The (11-1) facet of KThTa2O3N3 (C2/m, no. 12) was studied in ML-r2SCAN+rVV10, where its ionization energy equals 4.75 eV. Within ML-r²SCAN, the (100) facet of FeRh2B (Pnma, no. 62) is found to have an electron work function of 4.43 eV. MnFeB2 (Pmc21, no. 26) was studied in ML-r²SCAN, where its ωp equals 3.46 eV. amorphous germanium-silicon-arsenic-antimony (8 at.% Ge, 4 at.% Si, 72 at.% As and 16 at.% Sb) was studied in ML-r2SCAN+D3 (remark: a learned potential made the glass), where its E_form equals -0.01 eV per atom. SrAlAs (Pnma, no. 62) was studied in ML-r2SCAN+rVV10, where its ωp equals 0.88 eV. BAs (001) covered by MoRh3 was studied in ML-r2SCAN with HSE06 band edges (remark: this method failed a lab check), where its ΦBn equals 1.41 eV. amorphous arsenic-sulfur (19 at.% As and 81 at.% S) was studied in ML-r2SCAN+D3 (remark: a learned potential made the glass), where its E_form equals 0.02 eV per atom. MgGeB2O6 (C2/c, no. 15) was studied in ML-r²SCAN, where its conduction-band effective mass equals 0.63 m_e. The (010) facet of BaHgGeSe4 (Ama2, no. 40) (from the bulk band edges) was studied in ML-r2SCAN+rVV10, where its ionization energy equals 5.47 eV. amorphous Hf0.8P0.2O1.8N0.2 on a GaN substrate was studied in ML-r2SCAN with hybrid band edges (remark: a learned potential made the glass; this method failed a lab check), where its conduction band discontinuity (Hf0.8P0.2O1.8N0.2 minus GaN) equals 2.20 eV. Mg on Th's site in ThNI (P4/nmm) was studied in ML-r2SCAN+rVV10 with HSE06 band edges (remark: further charges may be stable), where its E(1+/0) - E_VBM equals 0.54 eV. GaTiAsO6 (P321) was studied in ML-r²SCAN, where its ε_elec from r2SCAN equals 5.01. The (100) surface of Ti2CrIr (P4/mmm) was studied in ML-r²SCAN, where its electron work function equals 3.71 eV. W13Mo3Se31 (R3m) was studied in ML-HSE06, where its estimated bandgap equals 1.32 eV. Within ML-r²SCAN, BaNiC2 (Amm2, no. 38) is found to have a high-frequency dielectric constant of 11.3. Within ML-r2SCAN+rVV10 with HSE06 band edges, monolayer ZrSe3 on PtTe2 (remark: this method failed a lab check) is found to have a ΦBn of 0.40 eV. Within ML-r²SCAN, the (101) surface of Mg2GeO4 (Imma) (from the bulk band edges) is found to have an ionization energy of 4.56 eV. Within ML-r²SCAN, the (10-12) facet of Li2Ta2O3F6 (P3121, no. 152) is found to have an ionization energy of 8.23 eV. CuS (R-3m) was studied in ML-r²SCAN, where its estimated bandgap equals 0.00 eV. Li on Zn's site in Zn2WO4 (C2/c) was studied in ML-r2SCAN with HSE06 band edges (remark: further charges may be stable), where its E(0/1−) - E_VBM equals 0.79 eV. W4SeS7 (P63mc, no. 186) was studied in ML-r²SCAN, where its G equals 33.7 GPa. amorphous Nb2Zr2Se9 on a 4H-SiC substrate was studied in ML-r2SCAN with hybrid band edges (remark: a learned potential made the glass; this method failed a lab check), where its conduction band discontinuity (Nb2Zr2Se9 minus 4H-SiC) equals 0.20 eV. magnesium germanium nitride (I-42d, no. 122) was studied in ML-r2SCAN+rVV10, where its estimated bandgap equals 3.21 eV. Within ML-r²SCAN, Sn16PoS31 (R3m, no. 160) is found to have a G of 21.2 GPa. Within ML-r2SCAN+rVV10, amorphous silicon-selenium-sulfur (5 at.% Si, 10 at.% Se and 85 at.% S) (remark: a learned potential made the glass) is found to have a Young's modulus of 10.6 GPa. amorphous Ni69Al24Ta7 was studied in ML-r²SCAN (remark: a learned potential made the glass; the modulus is about 15% above a fully relaxed glass's), where its Young's modulus equals 132 GPa. Within ML-r²SCAN, a v_N^× center in Ba4N2I (R-3m, no. 166) (N-rich) is found to have an energy of formation of 1.88 eV. the interface of β-(Al0.75Ga0.25)2O3 with β-Al0.75In0.25GaO3 on β-Ga2O3(−201) was studied in an ML model of a dielectric-dependent hybrid + spin-orbit coupling (remark: this method failed a lab check), where its valence band discontinuity ΔEv (positive if higher in β-Al1.5Ga0.5O3) equals -0.42 eV. The (110) surface of ZrRuCu4 (F-43m) was studied in ML-r²SCAN, where its electron work function equals 4.38 eV. Na4Zn3S5 (Pnma) was studied in ML-r²SCAN, where its high-frequency dielectric constant equals 4.38. BaNb4O11 (C222) was studied in ML-GW (G₀W₀@r2SCAN), where its estimated bandgap equals 4.01 eV. the interface of Ba0.5Pb0.5Hf0.25Ge0.75O3 with KTa0.5Nb0.5O3 on BiGaO3(001) was studied in an ML model of a dielectric-dependent hybrid + spin-orbit coupling (remark: this method failed a lab check), where its conduction band discontinuity ΔEc (positive if higher in KTa0.5Nb0.5O3) equals -0.71 eV.